Approximate values from a learned model for materials that may not exist (not simulated directly):

amorphous Hf-Ta-Nb-Sr-O (cation ratio Hf:Ta:Nb:Sr = 35:26:22:17) by ML-r2SCAN with HSE06's shift (remark: a learned potential made the glass; this method failed a lab check) => estimated Tauc gap 4.58 eV
rhombohedral RbSmO2(10-14) on cubic Si(100), lattice match 4 by ML-r2SCAN+rVV10 with HSE06 band edges (remark: 4f levels left out) => valence offset (film less substrate) -2.97 eV
P42/mnm RuO2(100) on F-43m InP(100), fit 2 by ML-r2SCAN+rVV10 with HSE06 band edges (remark: this method failed a lab check) => electron barrier 0.77 eV
Fe5Nb2O15Sn3Te5 (No. 161) by ML-r2SCAN+U => bulk modulus 53 GPa
monoclinic HfSe3(001) deposited on monoclinic ZrO2(110) by ML-r2SCAN+rVV10 (remark: this method failed a lab check) => work of separation 0.46 J/m²
rutile-type RuO2(101)/orthorhombic Bi2MoO6(110) interface by ML-r2SCAN+rVV10 with HSE06 band edges (remark: this method failed a lab check) => electron barrier 0.73 eV
amorphous Ti-Ba-Al-O (cation ratio Ti:Ba:Al = 73:22:5) by ML-r2SCAN+rVV10 (remark: a learned potential made the glass) => Young's modulus 90 GPa
InPdAl4 (Pmma), neutral Pd vacancy, Pd-rich by ML-DFT-r2SCAN => defect formation energy 2.70 eV
orthorhombic MgSiN2(010) deposited on orthorhombic Sr2Sn(101) by ML-r2SCAN+rVV10 (remark: this method failed a lab check) => work of separation 1.47 J/m²
O-terminated diamond(111) covered by TaSn2 by ML-DFT-r2SCAN => interface energy -3.30 J/m²
CaO4U (No. 88) by ML-DFT-r2SCAN => static permittivity 18.2
Cl24K3Rb4TlZr4 (No. 1) by ML-r2SCAN+rVV10 => hole mass 11.4 m_e